These calculated values have been blurred a little, so none is exact.

The short answer is that the approximate HSE06 (+2/0) level's depth below the conduction band minimum for a S dopant on an O site adjacent to an O vacancy defect in quartz (SiO₂) (P3₂21, trigonal) (remark: S_O–v_O(+2) has rearranged away from the named sites; S_O–v_O(+2) may not be converged) is 4.9 eV.
The binding energy of the complex for Fermi energy at the conduction band edge (positive = bound) for a Nb dopant on a Ti site adjacent to an Y dopant on a Ti site in anatase TiO₂, according to approximate HSE06, is 0.17 eV.
In approximate r²SCAN, the barrier to long-range migration in three dimensions associated with Moᵢ diffusion in Ge (Fd3̄m, cubic, diamond-cubic, neutral) (remark: At the highest saddle the closed shell isn't the lowest electronic state; If the spin changes on the way, to 2 unpaired electrons, the barrier in r2SCAN in the smaller cell could be as low as 0.80 eV; If the spin changes on the way, to 4 unpaired electrons, the barrier in r2SCAN could be as low as 0.80 eV; If the spin changes on the way, to 4 unpaired electrons, the barrier in HSE06 could be as low as 0.87 eV) is about 1.30 eV.
Method: approximate r2SCAN (VASP, unrelaxed); property: bulk-to-site segregation energy; structure: P substituting for Si in atomic plane 3 of the interface between amorphous Ti₀.₅₀(Si,Ge)0.50 and Si₀.₅Ge₀.₅ (site 1, coordinated by 2 Ge and 2 Si, sample 1); value: about -0.19 eV.
The predicted electron injection barrier for a Ca₂In contact on 4H-SiC(0001̄) (remark: this method failed its lab check), using approximate r2SCAN with HSE06 band edges, is 2.00 eV.
What does approximate r2SCAN+rVV10 with HSE06 band edges give for the conduction-band offset (film minus the substrate) of Ibam SiS2(100) on C2/c Y2SiO5(11-1)? -1.6 eV.
